Estimates for ideal, clean interfaces

Within estimated r2SCAN+rVV10, YSF(0001) [P6$_3$/mmc] on top of SrH$_2$(100) [Pnma] is found to have a work per unit area to separate the interface into two free surfaces of 1.11 J/m^2.
IrO$_2$(100) [P4$_2$/mnm] on top of TiB$_2$(10-11) [P6/mmm] was studied in estimated r2SCAN+rVV10, where its work per unit area to separate the interface into two free surfaces equals 3.63 J/m^2.
Within estimated r2SCAN+rVV10, LaPb$_3$(100) [Pm-3m] on top of WSi$_2$(001) [I4/mmm] is found to have a work per unit area to separate the interface into two free surfaces of 2.14 J/m^2.
Within estimated r2SCAN+rVV10, NbP(001) [I4$_1$md] on top of TaP(001) [I4$_1$md] is found to have a work per unit area to separate the interface into two free surfaces of 6.73 J/m^2.
V$_3$Si(111) [Pm-3n] on top of ZrSe$_2$(0001) [P-3m1] was studied in estimated r2SCAN+rVV10 (remark: this method failed a lab check: work of separation), where its work per unit area to separate the interface into two free surfaces equals 2.26 J/m^2.
Within estimated r2SCAN+rVV10, Pm-3m Ti3InN(111) on Fd-3m ZnFe2O4(111) (remark: this method failed a lab check: work of separation) is found to have a work per unit area to separate the interface into two free surfaces of 3.12 J/m^2.
Within estimated r2SCAN+rVV10, Mg(0001) [P6$_3$/mmc] on top of SiC(111)B [F-43m] (remark: this method failed a lab check: work of separation) is found to have a work per unit area to separate the interface into two free surfaces of 2.93 J/m^2.
LaSn$_3$(110) [Pm-3m] on top of Zr$_2$InN(10-10) [P6$_3$/mmc] was studied in estimated r2SCAN+rVV10, where its work per unit area to separate the interface into two free surfaces equals 1.73 J/m^2.